These calculated values have been blurred a little, so none is exact

At the approximate HSE06 level, Si on Ga's site next to a vacancy of As in zinc-blende GaAs (remark: Si_Ga–v_As can rearrange into a lower defect; v_As can rearrange into a lower defect) shows a charge-neutral pair binding energy of 1.2 eV.

At the approximate HSE06 level, interstitial vanadium diffusion in θ-Al2O3 (doubly positive, unpaired electrons: 3) (remark: r2SCAN's barrier changed by +0.36 eV from the smaller supercell to the larger, so it may not be converged in the cell's size; By the program's test, r2SCAN's top is a crossing of two electronic states, and not a smooth saddle) shows a migration barrier (along [0 1 0]) of 1.2 eV.

According to approximate r2SCAN, the interstitial La atom, q = +3 in bulk 2H-MoS2 (remark: r2SCAN's barrier changed by -0.38 eV from the smaller supercell to the larger, so it may not be converged in the cell's size) has a migration barrier (within the (0 0 1) plane) of 1.72 eV.

According to approximate HSE06, a nearest-neighbor pair of a Zn atom occupying a Ga site and C at an O site in β-Ga2O3 (remark: the host may rearrange around C_O–Zn_Ga(+5); C_O–Zn_Ga(+5) may not be converged) has a +5/+3 thermodynamic level (from VBM) of 1.89 eV.

According to approximate HSE06, the Mg_Hf-Mg_Hf complex in Hf0.5Zr0.5O2 in hafnia's polar orthorhombic form, with Hf and Zr in alternate (001) planes (remark: Mg_Hf–Mg_Hf(-4) can rearrange into a lower defect; Mg_Hf–Mg_Hf(-4) may not be converged) has a binding energy of the pair in charge state -4 of -0.44 eV.

According to approximate HSE06, B replacing a Si atom paired with N on the O site in α-quartz SiO2 (remark: B_Si–N_O(+3) may not be converged; B_Si–N_O(+2) has rearranged away from the named sites; the host may rearrange around B_Si–N_O(+2); the host may rearrange around B_Si–N_O(+3)) has a +3/+2 level relative to the VBM of 0.01 eV.

At the approximate HSE06 level, a nearest-neighbor pair of a vacant oxygen site and a missing hafnium atom in monoclinic HfO2 in P21/c (remark: the host may rearrange around v_Hf–v_O(+2); a lower state of v_Hf–v_O(+2) may be missing; v_Hf(+1) can rearrange into a lower defect; the host may rearrange around v_Hf(+1); a lower state of v_Hf(+1) may be missing) shows a binding energy (positive if they attract) (Fermi level at the host's own trapped hole's level) of -0.12 eV.

According to approximate r2SCAN, interstitially diffusing In carrying total charge +3 in rutile GeO2 (remark: In r2SCAN a form with the displaced host atom further from the guest, or the host further rearranged, lies up to 0.5 eV below the lowest compact form) has a hopping barrier for long-range diffusion (along [0 0 1]) of 0.91 eV.

According to approximate HSE06, a single Ag atom replacing Zn with Cl on the O sublattice as its nearest neighbour in wurtzite ZnO has a CBM-referenced depth of ε(+1/0) of 2.3 eV.

At the approximate HSE06 level, a vacancy on the nitrogen site beside substitutional carbon on the gallium sublattice in wurtzite GaN in P63mc (remark: C_Ga–v_N can rearrange into a lower defect; at or just beyond a band edge in HSE06) shows a E(0/-1) − E_VBM of 3.02 eV.

According to approximate HSE06, boron in place of one aluminum atom paired with the nitrogen vacancy in wurtzite AlN (remark: B_Al–v_N can rearrange into a lower defect) has a binding energy (positive if they attract) (B_Al(0) + v_N(-1) → B_Al–v_N(-1)) of 0.13 eV.

At the approximate HSE06 level, a nearest-neighbor pair of interstitial H and a Hf_Y substitution in cubic Y2O3 in Ia-3 shows a +2/0 level relative to the VBM of 2.97 eV.

At the approximate HSE06 level, Al on Zn's site next to Li on Zn's site in InGaZnO4 in P2/m (an ordered alloy) shows an energy released by the reaction Al_Zn(+1) + Li_Zn(-1) → Al_Zn–Li_Zn(0) of 0.1 eV.

At the approximate HSE06 level, substitutional As on the Si sublattice paired with substitutional Sb on the Si sublattice in diamond cubic Si in Fd-3m shows a stabilization energy of the pair in As_Si(+1) + Sb_Si(+1) + 2 e⁻ → As_Si–Sb_Si(0) of 0.35 eV.

According to approximate HSE06, a V_N vacancy beside substitutional Al on the Si sublattice in beta-Si3N4 in P63/m has a transition level above valence band (-1/-2) of 4.49 eV.

According to approximate HSE06, F on O's site next to interstitial H in monoclinic ZrO2 in P21/c has a defect-pair binding energy for F_O(+1) + H_i(-1) → F_O–H_i(0) of 0.39 eV.

At the approximate HSE06 level, Mg on the Si sublattice next to O on the C sublattice in 4H-SiC shows a pair binding energy (Mg_Si(-2) + O_C(+1) → Mg_Si–O_C(-1)) of 3.23 eV.

At the approximate HSE06 level, the Mg_C-O_C pair in diamond shows a transition level above valence band (+1/0) of 1.7 eV.

At the approximate HSE06 level, a vacancy of La next to interstitial H in rhombohedral LaAlO3 shows a binding energy (positive if they attract) (v_La(-3) + H_i(+1) → v_La–H_i(-2)) of 2.07 eV.

According to approximate HSE06, a complex of one F atom in an interstitial position and Ga on the In sublattice at nearest-neighbour separation in bixbyite In2O3 (remark: Ga_In–F_i can rearrange into a lower defect; F_i can rearrange into a lower defect) has a binding energy of the -1 complex of -0.14 eV.

According to approximate HSE06, the nearest-neighbour pair of a vacancy on the Ti sublattice and the H_i defect in anatase TiO2 (remark: the host may rearrange around v_Ti–H_i(+1)) has a +1/-3 transition level relative to the CBM (downward) of 2.44 eV.